1. tetragonal Ba2UTiO6 (space group #139): ML-r²SCAN+U shifted to the HSE06 gap lowest photon energy with direct absorption coefficient α_dir ≥ 10 μm⁻¹ 3.1 eV
2. triclinic Sc11Nb3O24 (space group #1): ML-r²SCAN shifted to the HSE06 gap lowest photon energy with direct absorption coefficient α_dir ≥ 10 μm⁻¹ 5.3 eV